Estimates for ideal, clean interfaces

Task: estimate the estimated r2SCAN+rVV10 result for the Au (110) (Fm-3m)/FeAl3Si2 (001) (Pbcn) interface.
Answer: work of separation 3.42 J/m²

Q: What does estimated r2SCAN+rVV10 give for the Pt (110) (Fm-3m)/WC (10-10) (P-6m2) interface?
A: The work of separation is 4.83 J/m².

Q: What does estimated r2SCAN+rVV10 give for the ZrGe2 (010) (Cmcm)/Nb2Se (001) (C2/m) interface?
A: The work of separation is 1.65 J/m².

Task: estimate the estimated r2SCAN+rVV10 result for Imm2 Cu2GeTe3(101) on P-3m1 Li2CeP2(0001) (remark: this method failed a lab check: work of separation).
Answer: work of separation 1.14 J/m²

Task: estimate the estimated r2SCAN+rVV10 result for the Zr3Te (110) (I-4)/PrScO3 (001) (Pnma) interface (remark: this method failed a lab check: work of separation).
Answer: work of separation 2.06 J/m²

Q: What does estimated r2SCAN+rVV10 give for the V3B4 (001) (Immm)/ScSb (100) (Fm-3m) interface?
A: The work of separation is 3.58 J/m².

Task: estimate the estimated r2SCAN+rVV10 result for Pm-3m LuMg(100) on R-3m CaCN2(01-12) (remark: this method failed a lab check: work of separation).
Answer: work of separation 1.17 J/m²

Task: estimate the estimated r2SCAN+rVV10 result for the Ti2O (0001) (P-3m1)/PtSn (10-11) (P6_3/mmc) interface.
Answer: work of separation 4.07 J/m²

Task: estimate the estimated r2SCAN+rVV10 result for the TaO2 (100) (P4_2/mnm)/Ta3Al2C (110) (P4_132) interface.
Answer: work of separation 2.11 J/m²

Q: What does estimated r2SCAN+rVV10 give for the MoB2 (01-12) (R-3m)/Rb2PtS2 (011) (Immm) interface (remark: this method failed a lab check: work of separation)?
A: The work of separation is 1.01 J/m².

Task: estimate the estimated r2SCAN+rVV10 result for the TbHg (100) (Pm-3m)/LaSn3 (110) (Pm-3m) interface.
Answer: work of separation 2.21 J/m²

Task: estimate the estimated r2SCAN+rVV10 result for the Ir (110) (Fm-3m)/LuPO4 (110) (I4_1/amd) interface (remark: this method failed a lab check: work of separation).
Answer: work of separation 1.07 J/m²

Task: estimate the estimated r2SCAN+rVV10 result for Pm-3m TbMg(100) on I4/mmm Sr3Ti2O7(001) (remark: this method failed a lab check: work of separation).
Answer: work of separation 2.34 J/m²

Task: estimate the estimated r2SCAN+rVV10 result for the CuAl2 (101) (I4/mcm)/ZnSb (001) (Pbca) interface (remark: this method failed a lab check: work of separation).
Answer: work of separation 1.32 J/m²

Task: estimate the estimated r2SCAN+rVV10 result for the YB6 (111) (Pm-3m)/Ag (111) (Fm-3m) interface.
Answer: work of separation 1.65 J/m²

Q: What does estimated r2SCAN+rVV10 give for the Hf (10-11) (P6_3/mmc)/La2BiO2 (101) (I4/mmm) interface?
A: The work of separation is 2.34 J/m².